Surrogate-model predictions

cassiterite (SnO2), substitutional Sb on the Sn sublattice next to a Co_i interstitial / ML-estimated HSE06 (remark: shallow levels aren't counted) / +3/+2 level, VBM-referenced: 1.63 eV
wurtzite ZnO (P63mc), Fe interstitial beside Al on the Zn site / ML-estimated HSE06 (remark: shallow levels aren't counted) / ε(+2/+1) above the valence band maximum: 1.94 eV
2H-MoS2 (P63/mmc), K substituting for Mo paired with Lu at a Mo site / ML-HSE06 (remark: shallow levels aren't counted) / +1/0 ionization level above the VBM: 0.13 eV
α-quartz SiO2, complex of a Sr atom occupying a Si site and an O vacancy / ML-HSE06 (remark: shallow levels aren't counted) / ε(+2/+1) referenced to the valence band edge: 0.97 eV